# Approximate values from a learned model for known or invented materials (not first-principles results)

| compound | symmetry | method | static dielectric constant |
|---|---|---|---|
| W$_{3}$Na$_{6}$Se$_{8}$S$_{4}$ | C2/c | ML-r2SCANh | 7 |
| Co$_{4}$MgO$_{8}$ | I4cm | ML-r2SCAN+U and HSE06 | 10 |
| Bi$_{4}$CaB$_{2}$O$_{10}$ | P-1 | ML-PBEsol+U | 31 |
| SnCd$_{2}$SrF$_{9}$ | C2 | ML-r2SCAN | 11 |
| ordered Ba$_{0.25}$Ca$_{0.75}$O | Pm-3m | ML-r2SCAN0 | 26 |
| FeInAg$_{2}$O$_{4}$ | P-3m1 | ML-r2SCANh | 11 |
| BeGeN2 | I-42d | ML-r2SCAN | 9 |
| SbAsSe$_{3}$ | P2$_{1}$/c | ML-r2SCAN and r2SCAN+rVV10 | 17 |